ML estimates for materials that may not exist (not first-principles results).

With ML-r2SCAN, we obtain for MgCu12 [I4/mmm] an estimated energy band gap of 0.00 eV. With ML-r2SCAN, we obtain for BaSr4Au2O8 [I4/mmm] an ε∞ of 4.37. With ML-r2SCAN, we obtain for a (111)-oriented surface of FePtP6 [Pn-3] a specific surface energy of 1.49 J/m2. Calculations on P3121 GeO2(10-10) on P6/mmm LaCu2(10-11) with ML-r2SCAN+rVV10 (remark: this method failed a lab check) yield an interface separation energy of 3.25 J/m2. With ML-r2SCAN with HSE06 band edges, we obtain for Sc3Si5 deposited on diamond(110) (remark: this method failed a lab check) a φBn of 4.29 eV. Calculations on amorphous Zn–In–Ga–Si–O (27.4 at.% Zn, 11.2 at.% In, 3.6 at.% Ga, 2.7 at.% Si and 55.1 at.% O) with ML-r2SCAN+rVV10 (remark: a learned potential made the glass) yield a formation energy E_f of -1.77 eV per atom. Calculations on In0.3125Al0.3125Ga0.375As0.3125Sb0.6875/In0.25Al0.75As0.375Sb0.625 on GaSb(001) with ML-HSE06+SOC (remark: this method failed a lab check) yield a CBO (In0.25Al0.75As0.375Sb0.625 − In0.3125Al0.3125Ga0.375As0.3125Sb0.6875) of 0.42 eV. Calculations on Al on Mg's site in Mg3WN4 [Pmn21] with ML-HSE06 (remark: further charges may be stable) yield a (+/0) thermodynamic transition level above the valence band edge of 3.99 eV. Calculations on a (111)-oriented surface of MoPt9In2 [P4/mmm] with ML-r2SCAN yield a specific surface energy of 1.79 J/m2. With ML-r2SCAN+rVV10 with HSE06 band edges, we obtain for the YAlO3(001)/SrBi2Ta2O9(100) heterojunction a VBO (YAlO3 − SrBi2Ta2O9) of -0.13 eV. Calculations on AcGdYNpTe8S4 [Amm2] with ML-r2SCAN+rVV10 yield a bulk elastic modulus of 48.1 GPa. With ML-r2SCAN+rVV10, we obtain for C3H10CdCl3N [Pnma] an estimated energy band gap of 4.55 eV.